Estimates for ideal, clean interfaces

BeAl2O4 (101) with a Pb (001) overlayer by estimated r2SCAN+rVV10 (remark: this method failed a lab check: a work of adhesion's change between two substrates) → work of separation 0.5 J/m²